# Machine-learning estimates for materials that may not exist

With ML-r²SCAN, we obtain for Ba2SrGa3 in Cmmm, No. 65 a ħω_p of 4.11 eV. Calculations on YPtAlO5 in Pbam, No. 55 with ML-r²SCAN (remark: without LO-TO splitting) yield a top zone-centre optical mode of 783 cm-1. With ML-r2SCAN+rVV10 with HSE06 band edges, we obtain for Ia-3 La2O3(110) on Pnma LaBO3(100), fit 2 a valence band discontinuity ΔE_v (positive if higher in La2O3) of 0.73 eV. With ML-r2SCAN+rVV10, we obtain for BiAgBr4 in C2/c a m_e* of 1.17 m₀. With ML-r²SCAN, we obtain for Ag and Ge on each other's sites in Sr2AgGe3 in Fmmm (charge: 0) an energy cost of swapping two nearby atoms of 0.81 eV. With ML-r2SCAN with HSE06's shift, we obtain for amorphous Nb64Ti17P11Zr8 oxide (remark: a learned potential made the glass; this method failed a lab check) a predicted Tauc gap energy E_T of 4.18 eV. Calculations on amorphous Bi53Sc44Si3 oxynitride with 25% N with ML-r2SCAN with HSE06's shift (remark: a learned potential made the glass; this method failed a lab check) yield a predicted Tauc gap energy E_T of 2.77 eV. Calculations on VWTc2(3 3 1) in Fm-3m, No. 225 with ML-r²SCAN yield a vacuum work function of 4.41 eV.